Rough figures, taken from calculations and perturbed at random.

Approximate r²SCAN+rVV10 with HSE06 band edges puts the conduction-band offset (GeS minus HfO2) for germanium monosulfide (001) [Pnma] grown on hafnium oxide (110) [Fm-3m] at about -1.63 eV.
Approximate r²SCAN+rVV10 with HSE06 band edges predicts the conduction-band offset (CrSi2 minus CuInTe2) for chromium disilicide (10-10) [P6222] grown on copper indium telluride (110) [I-42d] to be 0.94 eV.
The approximate r²SCAN+rVV10 with HSE06 band edges number for the conduction-band offset (LiNbO2 minus As2O5) of lithium niobite (0001) [P63/mmc] grown on arsenic pentoxide (101) [P212121] is 2.22 eV.
Based on approximate r²SCAN+rVV10 with HSE06 band edges, the conduction-band offset (ZnS minus AlInP2) for zinc sulfide (10-10) [P63mc] [4H polytype] grown on AlInP2(100) [P-4m2] [zincblende (110)] is estimated at 1.0 eV.
For Fm-3m Cs2PbCl6(111) on P-3m1 SrMg2As2(0001), approximate r²SCAN+rVV10 with HSE06 band edges gives the conduction-band offset (Cs2PbCl6 minus SrMg2As2) as about -0.37 eV.
For the conduction-band offset (InGaSb2 minus Xe) of InGaSb2(100) [P-4m2] [zincblende (110)] grown on xenon(100) [Fm-3m], approximate r²SCAN+rVV10 with HSE06 band edges yields -3.55 eV.
